Machine-learning estimates for materials that may not exist (not calculations)

ML-r²SCAN+rVV10 with HSE06 band edges predicts that monolayer BiOCl on NiSi2(110) (remark: this method failed a lab check) has an electron barrier of -0.07 eV. ML-r2SCAN predicts that Ca6ZnNb2O12 in C2/m has a mean electron mass of 1.25 m_e.